1. Hf3TiV2IrAu2 (space group C2/m): ML-r2SCAN interband ε_2 at 1 eV 38